Within ML-r²SCAN+rVV10, bilayer RhTeCl (remark: this method failed a lab check) is found to have a separation work of 0.290 J/m2.

bilayer FeI₂ was studied in ML-r²SCAN+rVV10 (remark: this method failed a lab check), where its separation work equals 0.216 J/m2.

Within ML-r²SCAN+rVV10, bilayer CsHg5Br11 (remark: this method failed a lab check) is found to have a separation work of 0.315 J/m2.

Within ML-r²SCAN+rVV10, bilayer TaOCl₂ (remark: this method failed a lab check) is found to have a separation work of 0.227 J/m2.

Within ML-r²SCAN+rVV10, bilayer CdC4N2H4Cl2 (remark: this method failed a lab check) is found to have a separation work of 0.323 J/m2.

bilayer NiSeO₃ was studied in ML-r²SCAN+rVV10 (remark: this method failed a lab check), where its separation work equals 0.344 J/m2.

bilayer TiTeSe was studied in ML-r²SCAN+rVV10 (remark: this method failed a lab check), where its separation work equals 0.331 J/m2.

bilayer Sb₂AsS₂ was studied in ML-r²SCAN+rVV10 (remark: this method failed a lab check), where its separation work equals 0.388 J/m2.

Within ML-r²SCAN+rVV10, bilayer PdO₂ (remark: this method failed a lab check) is found to have a separation work of 0.384 J/m2.

bilayer RbF(H2O)2 was studied in ML-r²SCAN+rVV10 (remark: this method failed a lab check), where its separation work equals 0.551 J/m2.

bilayer FeNi₂Se₃ was studied in ML-r²SCAN+rVV10 (remark: this method failed a lab check), where its separation work equals 0.385 J/m2.

bilayer Nb₂S₃ was studied in ML-r²SCAN+rVV10 (remark: this method failed a lab check), where its separation work equals 0.379 J/m2.